Rough figures, taken from calculations and perturbed at random.

For a crystalline MoVN2 electrode on HfSiO4 (remark: a learned potential made the glass), the ideal work of separation with unrelaxed surfaces expected from approximate r2SCAN is 0.75 J/m^2.
In approximate r²SCAN+rVV10, the work of separation without relaxation associated with monolayer PdS2 on TiN(100) is 1.31 J/m^2.
For a Ga(010) contact to ML GaSe, we find the approximate r²SCAN+rVV10 work of separation without relaxation to be about 0.23 J/m^2.
For a system consisting of a largely disordered TiZn electrode on ZrO2 (remark: a learned potential made the glass), the approximate r2SCAN ideal work of separation with unrelaxed surfaces is 3.34 J/m^2.
Our approximate r2SCAN estimate of the ideal work of separation with unrelaxed surfaces for TcZr on amorphous ZrO2 (remark: a learned potential made the glass) is 3.7 J/m^2.
The approximate r2SCAN value of the ideal work of separation with unrelaxed surfaces for a largely disordered PtZr electrode on Al2O3 (remark: a learned potential made the glass) is about 3.38 J/m^2.
According to approximate r²SCAN+rVV10, the work of separation without relaxation for a NiAl(110) contact to ML SnSe equals 0.9 J/m^2.
